Estimated by a model fitted to DFT

Calculations on cubic Yb(111) with a cubic PrB₆(111) overlayer with ML-r2SCAN+rVV10 yield a separation work of 2 J/m².

With ML-r2SCAN+rVV10, we obtain for P213 PdGa(110) on Fm-3m Al(111) a separation work of 2.8 J/m².